| compound | symmetry | theory | result |
|---|---|---|---|
| Pd4CuSc | C2/m | ML-DFT-r2SCAN | Im ε_inter at ħω = 1 eV 27.7 |
| VRh2Ga | P4/mmm | ML-DFT-r2SCAN | bulk modulus divided by modulus of rigidity 2.16 |
| Al2In3Ag | F4132 | ML-DFT-r2SCAN | C12 48 GPa |
| Sc3Au4Sn | R-3m | ML-DFT-r2SCAN | 633 nm reflectance 55.0 % |